Estimated by a model fitted to DFT

With estimated r2SCAN+rVV10, we obtain for the OsO$_{2}$ (101)/Co (0001) interface (remark: this method has passed no lab check, and failed one on pairs that react) a work of separation of 3 J/m².

With estimated r2SCAN+rVV10, we obtain for TlErS$_{2}$ (0001) with a Zr$_{5}$Si$_{3}$ (0001) overlayer (remark: this method failed a lab check: work of separation) a work of separation of 1.6 J/m².